Predictions of a model fitted to DFT for real and hypothetical materials (not first-principles results).

Crystal & Functional & Ev(film) - Ev(substrate) [eV] \\
\hline
R-3m Tl2O(0001) on Pnma SrCaSn(001) & ML-r2SCAN+rVV10 with HSE06 band edges & -1.21 \\
Fm3̄m BaTe(100)/R3̄c InF₃(101̄4) heterostructure, fit 2 & ML-r2SCAN+rVV10 with HSE06 band edges & 5.01 \\
Fm3̄m BaSe(100)/P4̄3m Cu₃TaTe₄(110) heterostructure & ML-r2SCAN+rVV10 with HSE06 band edges & -0.80 \\
Pnma SrHfO₃(010)/F4̄3m InAs(100) heterostructure & ML-r2SCAN+rVV10 with HSE06 band edges & -2.73 \\